These calculated values have been blurred a little, so none is exact

formula  symmetry  case  functional  remark  result
4H-silicon carbide  -  V_C–Cl_C  approximate HSE06  Cl_C–v_C(+4) may not be converged  binding energy E_b ((Cl_C–V_C)⁺⁴ from Cl_C⁺³ + V_C⁺¹, isolated defects minus complex) -0.32 eV
o-hafnia  Pca2₁  Sc_Hf–Sc_Hf  approximate HSE06  the host may rearrange around Sc_Hf–Sc_Hf(+1); the host may rearrange around Sc_Hf(+1)  binding energy E_b (Fermi level at the host's own trapped hole's level, isolated defects minus complex) 0.87 eV